- NdGe4Zn8 (space group I4/mmm): ML-r2SCAN meta-GGA colour parameter L* 85.1
- Pt3InB (space group R32): ML-r2SCAN meta-GGA colour parameter L* 78.2
- Sn3SiTeS (space group P21/m): ML-r2SCAN+rVV10 colour parameter L* 76.8
- Ti2Nb5VMo2 (space group R-3m): ML-r2SCAN meta-GGA colour parameter L* 80.6
- Au6IrSb (space group C2/m): ML-r2SCAN meta-GGA colour parameter L* 82.2
- Pr3YSc2Nb3Pd3 (space group Cm): ML-r2SCAN meta-GGA colour parameter L* 81.0
- Sr3Cu3Zn (space group P-3m1): ML-r2SCAN meta-GGA colour parameter L* 84.0
- NiPt4In (space group Cmmm): ML-r2SCAN meta-GGA colour parameter L* 84.2
- TmRuGa3 (space group Pm-3m): ML-r2SCAN meta-GGA colour parameter L* 78.2
- CaAgGa6 (space group Cmmm): ML-r2SCAN meta-GGA colour parameter L* 87.9
- Zr2CuAg6 (space group P-3m1): ML-r2SCAN meta-GGA colour parameter L* 80.6
- MgZrPdIr (space group F-43m): ML-r2SCAN meta-GGA colour parameter L* 70.6